ML-HSE06 with spin–orbit coupling predicts that a MgS0.125Se0.875/In0.125Ga0.875As heterostructure, pseudomorphic on AlAs0.75P0.25(110) (remark: this method failed a lab check) has a conduction band offset ΔE_c (positive if lower in the first layer) of -0.42 eV. ML-HSE06 with spin–orbit coupling predicts that In0.8125Al0.1875As0.5Sb0.5/InAs0.25P0.75 on InAs(001) (remark: this method failed a lab check) has a conduction band offset ΔE_c (positive if lower in the first layer) of -0.18 eV. ML-HSE06 with spin–orbit coupling predicts that an In0.5Ga0.5As/In0.0625Al0.9375As0.375Sb0.625 heterostructure, pseudomorphic on InP(110) (remark: this method failed a lab check) has a conduction band offset ΔE_c (positive if lower in the first layer) of 0.79 eV. ML-HSE06 with spin–orbit coupling gives In0.1875Al0.8125As0.5625Sb0.4375/Al0.0625Ga0.9375Sb on GaAs(001) (remark: this method failed a lab check) a conduction band offset ΔE_c (positive if lower in the first layer) of 0.12 eV. ML-HSE06 with spin–orbit coupling gives an Al0.6875Ga0.3125As/Si0.59375Ge0.40625 heterostructure, pseudomorphic on Si(001) (remark: this method failed a lab check) a conduction band offset ΔE_c (positive if lower in the first layer) of -0.13 eV. ML-HSE06 with spin–orbit coupling predicts that an AlAs0.3125P0.5625Sb0.125/AlAs0.3125P0.6875 heterostructure, pseudomorphic on GaAs(001) (remark: this method failed a lab check) has a conduction band offset ΔE_c (positive if lower in the first layer) of -0.10 eV. ML-HSE06 with spin–orbit coupling gives a Si0.875Ge0.125/Hg0.125Zn0.875S0.0625Se0.9375 heterostructure, pseudomorphic on Si0.75Ge0.25(001) (remark: this method failed a lab check) a conduction band offset ΔE_c (positive if lower in the first layer) of 0.14 eV. ML-HSE06 with spin–orbit coupling gives an InAs/In0.625Al0.375As heterostructure, pseudomorphic on GaSb(001) (remark: this method failed a lab check) a conduction band offset ΔE_c (positive if lower in the first layer) of 0.47 eV. ML-HSE06 with spin–orbit coupling gives Zn0.5625Cd0.4375Se/Zn0.3125Mg0.6875S0.875Se0.125 on Zn0.5625Mg0.4375S(001) (remark: this method failed a lab check) a conduction band offset ΔE_c (positive if lower in the first layer) of 0.78 eV. ML-HSE06 with spin–orbit coupling predicts that an In0.4375Ga0.5625As/InAs0.9375P0.0625 heterostructure, pseudomorphic on Al0.75Ga0.25As(001) (remark: this method failed a lab check) has a conduction band offset ΔE_c (positive if lower in the first layer) of -0.23 eV. ML-HSE06 with spin–orbit coupling gives a Si0.5Ge0.5/Si0.625Ge0.375 heterostructure, pseudomorphic on Si0.375Ge0.625(001) (remark: this method failed a lab check) a conduction band offset ΔE_c (positive if lower in the first layer) of -0.13 eV. ML-HSE06 with spin–orbit coupling predicts that an In0.125Al0.875As/In0.5Al0.5As0.5P0.5 heterostructure, pseudomorphic on InP(110) (remark: this method failed a lab check) has a conduction band offset ΔE_c (positive if lower in the first layer) of -0.17 eV. ML-HSE06 with spin–orbit coupling predicts that MgS0.25Se0.625Te0.125/Hg0.375Mg0.625Se on InP(110) (remark: this method failed a lab check) has a conduction band offset ΔE_c (positive if lower in the first layer) of -1.07 eV. ML-HSE06 with spin–orbit coupling gives a Mg0.25Zn0.75O/AlN heterostructure, pseudomorphic on AlN(0001) (remark: this method failed a lab check) a conduction band offset ΔE_c (positive if lower in the first layer) of 1.49 eV. ML-HSE06 with spin–orbit coupling gives In0.8125Ga0.1875As/In0.8125Al0.1875As0.75P0.25 on Zn0.625Cd0.375Se(001) (remark: this method failed a lab check) a conduction band offset ΔE_c (positive if lower in the first layer) of 0.34 eV. ML-HSE06 with spin–orbit coupling gives an InP/In0.5Al0.0625Ga0.4375As heterostructure, pseudomorphic on InAs0.5625P0.4375(001) (remark: this method failed a lab check) a conduction band offset ΔE_c (positive if lower in the first layer) of -0.28 eV. ML-HSE06 with spin–orbit coupling gives Hg0.3125Mg0.6875S/In0.75Al0.25P on GaSb(001) (remark: this method failed a lab check) a conduction band offset ΔE_c (positive if lower in the first layer) of 0.21 eV. ML-HSE06 with spin–orbit coupling gives an In0.125Ga0.875As/In0.3125Al0.375Ga0.3125As heterostructure, pseudomorphic on GaAs(110) (remark: this method failed a lab check) a conduction band offset ΔE_c (positive if lower in the first layer) of 0.21 eV. ML-HSE06 with spin–orbit coupling gives a Si/Si0.59375Ge0.40625 heterostructure, pseudomorphic on Ge(001) (remark: this method failed a lab check) a conduction band offset ΔE_c (positive if lower in the first layer) of 0.34 eV. ML-HSE06 with spin–orbit coupling gives a GaAs/Ga0.3125Al0.6875As heterostructure, pseudomorphic on In0.1875Ga0.8125As(110) (remark: this method failed a lab check) a conduction band offset ΔE_c (positive if lower in the first layer) of 0.50 eV. ML-HSE06 with spin–orbit coupling predicts that an In0.5Al0.5As0.875Sb0.125/In0.25Al0.75Sb heterostructure, pseudomorphic on GaSb(001) (remark: this method failed a lab check) has a conduction band offset ΔE_c (positive if lower in the first layer) of 0.80 eV. ML-HSE06 with spin–orbit coupling predicts that an In0.125Al0.875As/In0.5625Ga0.4375As0.3125P0.6875 heterostructure, pseudomorphic on GaAs(001) (remark: this method failed a lab check) has a conduction band offset ΔE_c (positive if lower in the first layer) of -0.23 eV. ML-HSE06 with spin–orbit coupling gives an Al0.9375Ga0.0625As0.25P0.75/Al0.8125Ga0.1875As0.25P0.75 heterostructure, pseudomorphic on GaP(001) (remark: this method failed a lab check) a conduction band offset ΔE_c (positive if lower in the first layer) of 0.08 eV. ML-HSE06 with spin–orbit coupling gives a GaAs/In0.0625Ga0.9375As0.8125P0.1875 heterostructure, pseudomorphic on GaAs(110) (remark: this method failed a lab check) a conduction band offset ΔE_c (positive if lower in the first layer) of 0.01 eV. ML-HSE06 with spin–orbit coupling predicts that a Ge0.96875Sn0.03125/Sn heterostructure, pseudomorphic on Zn0.625Cd0.375S(001) (remark: this method failed a lab check) has a conduction band offset ΔE_c (positive if lower in the first layer) of -0.14 eV. ML-HSE06 with spin–orbit coupling gives an AlAs0.375Sb0.625/Al0.5625Ga0.4375As0.375Sb0.625 heterostructure, pseudomorphic on GaSb(110) (remark: this method failed a lab check) a conduction band offset ΔE_c (positive if lower in the first layer) of -0.23 eV. ML-HSE06 with spin–orbit coupling gives an In0.125Al0.875N/Mg0.125Cd0.25Zn0.625O heterostructure, pseudomorphic on GaN(0001) (remark: this method failed a lab check) a conduction band offset ΔE_c (positive if lower in the first layer) of -1.37 eV. ML-HSE06 with spin–orbit coupling predicts that GaSb/In0.6875Al0.125Ga0.1875As on In0.5Al0.5As(001) (remark: this method failed a lab check) has a conduction band offset ΔE_c (positive if lower in the first layer) of -0.81 eV. ML-HSE06 with spin–orbit coupling predicts that AlAs/Zn0.5625Mg0.4375S0.75Se0.25 on GaAs(110) (remark: this method failed a lab check) has a conduction band offset ΔE_c (positive if lower in the first layer) of -0.07 eV. ML-HSE06 with spin–orbit coupling predicts that GaAs0.125P0.625Sb0.25/In0.0625Al0.9375As0.625Sb0.375 on GaSb(001) (remark: this method failed a lab check) has a conduction band offset ΔE_c (positive if lower in the first layer) of 0.54 eV. ML-HSE06 with spin–orbit coupling predicts that Si0.875Ge0.0625Sn0.0625/AlAs on Ge(001) (remark: this method failed a lab check) has a conduction band offset ΔE_c (positive if lower in the first layer) of 0.49 eV. ML-HSE06 with spin–orbit coupling predicts that an Al0.3125Ga0.6875As/AlP heterostructure, pseudomorphic on GaAs(001) (remark: this method failed a lab check) has a conduction band offset ΔE_c (positive if lower in the first layer) of -0.58 eV.